Au₂Ga/CdSe (0001̄) contact by ML-r2SCAN with HSE06 band edges (remark: this method failed a lab check) => electron barrier 0.1 eV
Pt3Pb on diamond(110) by ML-r2SCAN with HSE06 band edges (remark: this method failed a lab check) => electron barrier 4.0 eV
PdBi2 on F-terminated diamond(110) by ML-r2SCAN with HSE06 band edges (remark: this method failed a lab check) => electron barrier 0.7 eV
LaNi₃/InGaP₂ (110) contact by ML-r2SCAN with HSE06 band edges (remark: this method failed a lab check) => electron barrier 0.7 eV
VZn₃/InAlAs₂ (001) contact by ML-r2SCAN with HSE06 band edges (remark: this method failed a lab check) => electron barrier 0.6 eV
SrSi/α-Ga₂O₃ (112̄0) contact by ML-r2SCAN with HSE06 band edges (remark: this method failed a lab check) => electron barrier 0.0 eV
YS/AlN (101̄0) contact by ML-r2SCAN with HSE06 band edges (remark: this method failed a lab check) => electron barrier 2.1 eV
ErSi/CdZnTe₂ (001) contact by ML-r2SCAN with HSE06 band edges (remark: this method failed a lab check; 4f levels left out) => electron barrier 0.5 eV
Nb₂Se₃/InGaP₂ (110) contact by ML-r2SCAN with HSE06 band edges (remark: this method failed a lab check) => electron barrier 1.0 eV
AuSn on CdSe(000-1) by ML-r2SCAN with HSE06 band edges (remark: this method failed a lab check) => electron barrier 0.0 eV
HfPd₃/CdSe (0001) contact by ML-r2SCAN with HSE06 band edges (remark: this method failed a lab check) => electron barrier -0.2 eV
VNi₂/Ge (100) contact by ML-r2SCAN with HSE06 band edges (remark: this method failed a lab check) => electron barrier 0.6 eV
RuSb/CdTe (110) contact by ML-r2SCAN with HSE06 band edges (remark: this method failed a lab check) => electron barrier 0.4 eV
Cr₃Ga/Ge (100) contact by ML-r2SCAN with HSE06 band edges (remark: this method failed a lab check) => electron barrier 0.6 eV
Sn on H-terminated diamond(110) by ML-r2SCAN with HSE06 band edges (remark: this method failed a lab check) => electron barrier 4.9 eV
Ta₅Si₃/InAlAs₂ (001) contact by ML-r2SCAN with HSE06 band edges (remark: this method failed a lab check) => electron barrier 0.6 eV